Machine-learning estimates, not calculations

Task: estimate the ML-r2SCAN+rVV10 result for I4/mmm Pa(101) on P212121 BaGeO3(001) (remark: this method failed a lab check: work of separation).
Answer: work of separation W_sep 1.41 J m-2

Q: What does ML-r2SCAN+rVV10 give for I4/mmm WSi2(001) covered by P6322 Ni3N(0001)?
A: The work of separation W_sep is 4.89 J m-2.

Q: What does ML-r2SCAN+rVV10 give for Cmce Ba2PdF6(100) covered by P42/mnm RuO2(110) (remark: this method failed a lab check: work of separation)?
A: The work of separation W_sep is 1.86 J m-2.

Q: What does ML-r2SCAN+rVV10 give for Im-3m Li(110) covered by Pnma TiB(101)?
A: The work of separation W_sep is 2.59 J m-2.

Task: estimate the ML-r2SCAN+rVV10 result for P42/nmc HfO2(101) covered by P213 PdGa(111) (remark: this method failed a lab check: work of separation).
Answer: work of separation W_sep 1.13 J m-2

Q: What does ML-r2SCAN+rVV10 give for Pm-3m HoRh(110) on Pnma SrZnO2(001) (remark: this method failed a lab check: work of separation)?
A: The work of separation W_sep is 2.22 J m-2.

Q: What does ML-r2SCAN+rVV10 give for Pnma NiGe(011) covered by Fm-3m Co2MnSi(111)?
A: The work of separation W_sep is 3.61 J m-2.

Task: estimate the ML-r2SCAN+rVV10 result for Pm-3m LuPd(100) on R-3m GaGeTe(0001) (remark: this method failed a lab check: work of separation).
Answer: work of separation W_sep 1.56 J m-2

Q: What does ML-r2SCAN+rVV10 give for P21/c La2Si2O7(001) covered by Pm-3m ScPt3(100) (remark: this method failed a lab check: work of separation)?
A: The work of separation W_sep is 1.37 J m-2.

Q: What does ML-r2SCAN+rVV10 give for Pb(111) on MoO3(100) (molybdite structure) (remark: this method failed a lab check: a work of adhesion's change between two substrates)?
A: The work of separation W_sep is 0.67 J m-2.

Task: estimate the ML-r2SCAN+rVV10 result for R-3m RbHoO2(10-11) covered by P6/mmm YGa2(10-11) (remark: this method failed a lab check: work of separation).
Answer: work of separation W_sep 0.87 J m-2

Q: What does ML-r2SCAN+rVV10 give for Cr(110)/La2SiO5(100) (X1 oxyorthosilicate structure) (remark: this method failed a lab check: a work of adhesion's change between two substrates)?
A: The work of separation W_sep is 1.41 J m-2.

Q: What does ML-r2SCAN+rVV10 give for I-42d CuGaSe2(110) covered by Fm-3m Th(111) (remark: this method failed a lab check: work of separation)?
A: The work of separation W_sep is 2.17 J m-2.

Task: estimate the ML-r2SCAN+rVV10 result for Ba(110)/NiSi2(111) (fluorite structure) (remark: this method has passed no lab check, and failed one on pairs that react).
Answer: work of separation W_sep 1.96 J m-2

Task: estimate the ML-r2SCAN+rVV10 result for Fdd2 Ba3P4(110) covered by P21/m ZrTe3(001) (remark: this method failed a lab check: work of separation).
Answer: work of separation W_sep 0.61 J m-2

Task: estimate the ML-r2SCAN+rVV10 result for F-43m CdTe(110) covered by Cmcm SrSn(001) (remark: this method failed a lab check: work of separation).
Answer: work of separation W_sep 0.65 J m-2